Formula  Symmetry  Case  Functional  Remark  Result
Nb21FeSi3Sn7O7  P-62m  -  ML-r2SCAN meta-GGA  -  lightness (L*) 77.9
Tl3PO4  P63  T = 300 K  ML-r2SCAN meta-GGA  -  lattice thermal conductivity at a grain size of 100 nm 0.52 W/(m K)
Mn2Nb3Ir10  P6322  -  ML-r2SCAN+U  -  energy by which FM order is favored over the best competing order -40 meV per magnetic atom
Mg8ZrBe8Si15As32  C2  -  ML-r2SCANh  -  volume per atom 21.2 A^3/atom
Cd4Be3Si3O12S  P-43n  -  ML-r2SCAN meta-GGA  -  max. phononic bandgap width 102 cm-1
ordered In0.75Ga0.25As  P-43m  C(Ga)  ML-HSE06 hybrid DFT  further charges may be stable  Ec − ε(+/0) 0.00 eV
Sc3NbC4  Cmmm  -  ML-r2SCAN meta-GGA  -  Debye characteristic temperature from the first moment of the phonon spectrum 747 K
KCl (100) deposited on tetragonal BaTiO3 (100)  -  -  ML-r2SCAN+rVV10 with HSE06 band edges  -  conduction band lineup (KCl measured from BaTiO3) 3.01 eV